Estimated by a model fitted to DFT

Q: What does estimated HSE06 give for a single Y atom replacing Zn and a single La atom replacing In on neighbouring sites in crystalline InGaZnO4, with Ga and Zn ordered in rows?
A: The binding energy in the neutral charge state is 0.07 eV.

Task: estimate the ML-predicted HSE06 result for the Zr vacancy next to a Be interstitial in Hf0.5Zr0.5O2 in hafnia's polar orthorhombic form, with Hf and Zr in alternate (001) planes.
Answer: energy released by the reaction v_Zr(-4) + Be_i(0) → v_Zr–Be_i(-4) 1.48 eV

Task: estimate the ML-HSE06 result for a nearest-neighbor pair of molybdenum in place of one zirconium atom and lanthanum in place of one zirconium atom in monoclinic ZrO2.
Answer: binding energy for E_F pinned at the conduction band's bottom -0.03 eV

Task: estimate the ML-estimated HSE06 result for one H atom in place of a host Si atom and a single Sb atom replacing Si side by side in diamond cubic Si in Fd-3m.
Answer: binding energy (positive if they attract) (H_Si(-1) + Sb_Si(+1) → H_Si–Sb_Si(0)) 0.88 eV